Estimates for ideal, clean interfaces

{"formula": "TiW (111) (Fd-3m) [bcc (111)] on a CaZn2P2 (0001) (P-3m1) substrate", "xc": "estimated r2SCAN+rVV10", "remark": "this method failed a lab check: work of separation", "work of separation per unit area [J/m^2]": 2.9}